A fitted model's guesses for known or invented materials:

Calculations on P-3m1 CaMg2N2(0001) on Pbca HfO2(011), fit 2 with ML-r²SCAN+rVV10 with HSE06 band edges yield a hole barrier from CaMg₂N₂ into HfO₂ of 2.78 eV. With ML-r²SCAN+rVV10 with HSE06 band edges, we obtain for a TlCl(100)/MgO(100) heterostructure a hole barrier from TlCl into MgO of 0.99 eV. Calculations on a ThS₂(011)/Cu₂ZnSnS₄(001) heterostructure, fit 2 with ML-r²SCAN+rVV10 with HSE06 band edges yield a hole barrier from ThS₂ into Cu₂ZnSnS₄ of -0.80 eV. With ML-r²SCAN+rVV10 with HSE06 band edges, we obtain for F-43m ZnS(110) on F-43m GaSb(111)A a hole barrier from ZnS into GaSb of -1.97 eV. Calculations on Fm-3m BaF2(110) on R-3m RbSmO2(10-14), fit 2 with ML-r²SCAN+rVV10 with HSE06 band edges (remark: 4f levels left out) yield a hole barrier from BaF₂ into RbSmO₂ of -3.76 eV. Calculations on a HfPdSn(100)/SnO(001) heterostructure with ML-r²SCAN+rVV10 with HSE06 band edges yield a hole barrier from HfPdSn into SnO of 0.04 eV. With ML-r²SCAN+rVV10 with HSE06 band edges, we obtain for a SnS₂(0001)/Bi₂S₃(100) heterostructure a hole barrier from SnS₂ into Bi₂S₃ of -1.24 eV. Calculations on a Ba₂In₂O₅(100)/MgGeAs₂(001) heterostructure with ML-r²SCAN+rVV10 with HSE06 band edges yield a hole barrier from Ba₂In₂O₅ into MgGeAs₂ of -0.91 eV.